Properties predicted by machine learning for possibly hypothetical materials.

AgSn2AsSe6 (C2/c) by ML-r²SCAN+rVV10 => zero point energy 23 meV/atom
CuS2Y (P212121) by ML-DFT (r2SCAN) => zero point energy 33 meV/atom